# Machine-learning estimates for known or invented materials (not calculations)

With ML-r2SCAN, we obtain for Sr6N3ClF2 in P-3m1 a mean electron effective mass of 0.47 electron masses.
With ML-r²SCAN with HSE06 band edges, we obtain for a nitrogen dopant on a carbon site in CaB₂C₂ in I4/mcm (growth conditions giving the lowest defect formation energy) (remark: further charges may be stable) a formation energy with Fermi level in mid gap of -0.32 eV.
Calculations on C₁₆H₂₀NiN₁₄S₂ in P-1 with ML-r²SCAN+rVV10 yield a mean electron effective mass of 13.2 electron masses.
With an ML model of the study of a defect (r²SCAN+rVV10, against HSE06's band edges, with one trapped carrier's self-interaction removed), we obtain for an aluminum dopant on a magnesium site in zinc-blende MgTe (remark: further charges may be stable) a defect's formation energy in mid-gap, under the growth that favours it of 0.11 eV.
With ML-r²SCAN+U, we obtain for CeNiFrF₆ in P6₃mc a hole mass of 48 m_e.
Calculations on a film of Ni(111) on Pt₂Si(100) with ML-r²SCAN+rVV10 (remark: this method failed a lab check) yield a work of separation of 3.65 J/m².
With ML-r2SCAN, we obtain for La₄Ti₄In₂GePd in P6₃mc a formation energy of -0.45 eV per atom.
With ML-r²SCAN with HSE06 band edges, we obtain for a vacancy on the tin sublattice in Sn₂PtHgTa₂ in I-42d (growth conditions giving the lowest defect formation energy) (remark: further charges may be stable) a formation energy with Fermi level in mid gap of 3.92 eV.
Calculations on hexagonal BaAg₅(11-21) with a rhombohedral RbNdSe₂(0001) overlayer with ML-r²SCAN+rVV10 (remark: this method failed a lab check) yield a work of separation of 0.33 J/m².
With ML-RPBE, we obtain for Ni₅Ir₅Sn₂ (311) in C2/m an adsorption energy of N by RPBE of -0.36 eV.
Calculations on ZrMn7 in Im-3m with ML-r2SCAN yield a predicted band gap of 0.00 eV.
With ML-r2SCAN, we obtain for Au₈Ir₄AlMnMg₂ in Cm a formation energy of -0.27 eV per atom.